Machine-learning estimates, not calculations

Crystal	Symmetry	Case	Theory	Remark	Result
anatase (TiO2)	-	substitutional Sn impurity at the Ti site adjacent to a substitutional Sn impurity at the Ti site	estimated HSE06 hybrid DFT	-	binding energy of the complex (neutral pair from neutral constituents, positive means attraction) -0.05 eV
orthorhombic Si2N2O	No. 36	diffusion of interstitial C, net charge +4	ML-predicted r2SCAN meta-GGA	-	migration barrier 1.78 eV
monoclinic HfO2	No. 14	substitutional Se impurity at the O site adjacent to a substitutional Y impurity at the Hf site	ML-HSE06 hybrid DFT	shallow levels aren't counted	transition level ε(1+/1-) measured from the VBM 2.12 eV
beta-Si3N4	No. 176	substitutional Ga impurity at the Si site adjacent to H in an interstitial position	estimated HSE06 hybrid DFT	-	binding energy of the complex ((Ga_{Si}–H_{i})^{2-} formed from Ga_{Si}^{1-} + H_{i}^{1-}, positive means attraction) -0.46 eV
h-BN	P63/mmc	N on B's site next to P on B's site	estimated HSE06 hybrid DFT	-	binding energy of the complex ((N_{B}–P_{B})^{0} formed from N_{B}^{0} + P_{B}^{0}, positive means attraction) 1.28 eV
4H-SiC	P63mc	vanadium (V, which isn't a vacancy) on Si's site next to interstitial Co	ML-estimated HSE06 hybrid DFT	-	binding energy of the complex (neutral pair from neutral constituents, positive means attraction) 1.85 eV
MgO	Fm-3m	Ga on O's site next to Nb on Mg's site	ML-estimated HSE06 hybrid DFT	shallow levels aren't counted	transition level ε(1+/0) measured from the VBM 4.15 eV
cubic InP	No. 216	substitutional As impurity at the In site adjacent to a substitutional Sr impurity at the In site	surrogate HSE06 hybrid DFT	-	binding energy of the complex (neutral pair from neutral constituents, positive means attraction) 1.53 eV
θ-Al2O3	C2/m	Cl on O's site next to interstitial Mn	estimated HSE06 hybrid DFT	shallow levels aren't counted	transition level ε(3+/2+) measured from the VBM 2.18 eV
wurtzite BeO	-	substitutional Ca impurity at the Be site adjacent to a substitutional In impurity at the Be site	ML-estimated HSE06 hybrid DFT	-	binding energy of the complex ((Ca_{Be}–In_{Be})^{3-} formed from Ca_{Be}^{2-} + In_{Be}^{1-}, positive means attraction) 0.7 eV
monoclinic Ga2O3	-	Cu in an interstitial position adjacent to interstitial Ga	ML-estimated HSE06 hybrid DFT	-	binding energy of the complex ((Cu_{i}–Ga_{i})^{4+} formed from Cu_{i}^{1+} + Ga_{i}^{3+}, positive means attraction) -0.7 eV
zinc-blende AlAs	No. 216	diffusion of As-site N via As vacancies, singly positive	ML-estimated r2SCAN meta-GGA	-	migration barrier 2.67 eV
indium gallium zinc oxide (InGaZnO4)	No. 10	substitutional Ca impurity at the Zn site adjacent to a substitutional Sc impurity at the Ga site, compositionally ordered alloy	ML-HSE06 hybrid DFT	-	binding energy of the complex ((Ca_{Zn}–Sc_{Ga})^{0} formed from Ca_{Zn}^{0} + Sc_{Ga}^{0}, positive means attraction) 0.02 eV
low quartz (SiO2)	-	substitutional Ga impurity at the Si site adjacent to a substitutional Li impurity at the Si site	ML-HSE06 hybrid DFT	-	binding energy of the complex ((Ga_{Si}–Li_{Si})^{1+} formed from Ga_{Si}^{0} + Li_{Si}^{1+}, positive means attraction) 1.89 eV
wurtzite ZnO	No. 186	substitutional Ag impurity at the Zn site adjacent to a substitutional Mo impurity at the Zn site	surrogate HSE06 hybrid DFT	-	binding energy of the complex ((Ag_{Zn}–Mo_{Zn})^{2+} formed from Ag_{Zn}^{0} + Mo_{Zn}^{2+}, positive means attraction) 1.04 eV
wurtzite AlN	P63mc	N on Al's site next to interstitial N	surrogate HSE06 hybrid DFT	shallow levels aren't counted	transition level ε(1+/0) measured from the VBM 2.21 eV
diamond cubic Si	-	Be in an interstitial position adjacent to Fe in an interstitial position	ML-predicted HSE06 hybrid DFT	-	binding energy of the complex (p-type limit, E_F = E_v, positive means attraction) -0.32 eV
ordered Hf0.5Zr0.5O2	No. 7	substitutional Mg impurity at the Zr site adjacent to a substitutional Te impurity at the O site, compositionally ordered alloy	estimated HSE06 hybrid DFT	-	binding energy of the complex (n-type limit, E_F = E_c, positive means attraction) 0.13 eV
monoclinic ZrO2	No. 14	Zr monovacancy adjacent to Na in an interstitial position	surrogate HSE06 hybrid DFT	-	binding energy of the complex (Fermi level at the host's own trapped hole's level, positive means attraction) 1.68 eV
bixbyite In2O3	-	substitutional As impurity at the O site adjacent to a substitutional Be impurity at the In site	surrogate HSE06 hybrid DFT	shallow levels aren't counted	transition level ε(5+/4+) measured from the VBM 0.51 eV
rutile GeO2	P42/mnm	S on O's site next to interstitial Co	surrogate HSE06 hybrid DFT	shallow levels aren't counted	transition level ε(3+/2+) measured from the VBM 0.71 eV
2H-WSe2	No. 194	substitutional C impurity at the W site adjacent to a substitutional Li impurity at the W site	ML-estimated HSE06 hybrid DFT	-	binding energy of the complex ((C_{W}–Li_{W})^{0} formed from C_{W}^{0} + Li_{W}^{0}, positive means attraction) 1.2 eV
bixbyite Y2O3	-	substitutional Ti impurity at the Y site adjacent to a substitutional Zr impurity at the Y site	ML-predicted HSE06 hybrid DFT	-	binding energy of the complex (neutral pair from neutral constituents, positive means attraction) 0.58 eV
fcc Ir	No. 225	diffusion of Ir-site Ag via Ir vacancies	surrogate r2SCAN meta-GGA	-	migration barrier 2.47 eV
hexagonal La2O3	No. 164	substitutional Mo impurity at the La site adjacent to Cr in an interstitial position	estimated HSE06 hybrid DFT	shallow levels aren't counted	transition level ε(1+/0) measured down from the CBM 1.53 eV
diamond-cubic Ge	Fd-3m	As on Ge's site next to interstitial C	estimated HSE06 hybrid DFT	-	binding energy of the complex ((As_{Ge}–C_{i})^{1+} formed from As_{Ge}^{1+} + C_{i}^{0}, positive means attraction) 0.34 eV
2H-WS2	-	Cr in an interstitial position adjacent to H in an interstitial position	estimated HSE06 hybrid DFT	shallow levels aren't counted	transition level ε(1+/0) measured from the VBM 1.26 eV
zinc-blende Si0.5Ge0.5	-	substitutional B impurity at the Si site adjacent to a substitutional Pt impurity at the Ge site, compositionally ordered alloy	estimated HSE06 hybrid DFT	shallow levels aren't counted	transition level ε(1-/2-) measured from the VBM 1.07 eV
ZrN	Fm-3m	Re migration by the vacancy mechanism, rock-salt, on N's site, paired with a vacancy of N	surrogate r2SCAN meta-GGA	-	migration barrier 3.8 eV
zinc-blende GaAs	-	substitutional Lu impurity at the Ga site adjacent to a substitutional Ni impurity at the Ga site	estimated HSE06 hybrid DFT	shallow levels aren't counted	transition level ε(0/1-) measured from the VBM 0.2 eV
cubic diamond (C)	-	substitutional La atom adjacent to a substitutional Mg atom	estimated HSE06 hybrid DFT	-	binding energy of the complex (p-type limit, E_F = E_v, positive means attraction) 6.26 eV
wurtzite GaN	-	substitutional Ca impurity at the Ga site adjacent to Cu in an interstitial position	ML-estimated HSE06 hybrid DFT	-	binding energy of the complex ((Ca_{Ga}–Cu_{i})^{1+} formed from Ca_{Ga}^{1-} + Cu_{i}^{2+}, positive means attraction) 1.43 eV